Formula  Space group  Case  Functional  Remark  Result
CeGe7O16  Cm  -  ML-r2SCAN  -  optical permittivity ε_opt 3.73
tetragonal CuBS2(110) on top of monoclinic BiVO4(110)  -  -  ML-r2SCAN+rVV10 with HSE06 band edges  -  band offset VBM(CuBS2) − VBM(BiVO4) 1.39 eV
orthorhombic Cd2Sb2Sr  Pnma, no. 62  -  ML-r2SCAN and r2SCAN+rVV10  -  static dielectric constant 25.1
BaNb28C26Pd4  P4/mmm  -  ML-r2SCAN  -  estimated Eg 0.00 eV
monoclinic AuHfKTe3  C2, no. 5  -  ML-r2SCAN  without LO-TO splitting  highest Γ-point phonon frequency 176 cm⁻¹
Fr4RbAu5  I4/m  (103) surface  ML-r2SCAN  -  γ_surf 0.17 J m⁻²
triclinic CuF11Ge2Na  P-1, no. 2  -  ML-r2SCAN  -  hole eff. mass 30.8 mₑ
film of cubic Au(100) on cubic Li2Te(110)  -  -  ML-r2SCAN+rVV10 with HSE06 band edges  this method failed a lab check  n-type Schottky barrier 1.46 eV
Nb3Sb on Si(111)  -  -  ML-r2SCAN  -  γ_int 0.49 J m⁻²
Ba3GeTe  Pnma  -  ML-HSE06  -  estimated Eg 0.59 eV
non-crystalline silicon aluminum oxynitride (Al/(Si+Al) = 0.44, N/(N+O) = 0.38)  -  -  ML-r2SCAN  a learned potential made the glass  estimated band gap (tail states included) 3.50 eV
orthorhombic AsBNa5NpO9  Pnma, no. 62  (111) slab  ML-r2SCAN+rVV10  -  IP 3.56 eV
HfSiTe4  Cmc21  Si and Hf on each other's sites, charge: 0  ML-r2SCAN+rVV10  -  energy cost of swapping two nearby atoms 1.42 eV
orthorhombic AgAuC2Zr4  Amm2, no. 38  (100) slab  an ML model of the study of adsorption in HSE06+D4 (starting from r2SCAN's structures)  -  adsorption energy of oxygen from HSE06 with the D4 dispersion correction -2.48 eV
ZrGa on a BeTe(001) substrate  -  -  ML-r2SCAN  -  γ_int 0.27 J m⁻²
hexagonal Mn4Pd10Pt5Ta  P-6m2, no. 187  -  ML-r2SCAN  -  enthalpy of formation -0.43 eV atom⁻¹